| crystal | symmetry | theory | absorption of a small sphere in water (400 to 700 nm) [μm²/μm³] |
|---|---|---|---|
| trigonal Sr7Al13 | P-3m1 | ML-DFT (r2SCAN) | 15.0 |
| tetragonal Ni7InAs2 | I4/mmm | ML-DFT (r2SCAN) | 21.4 |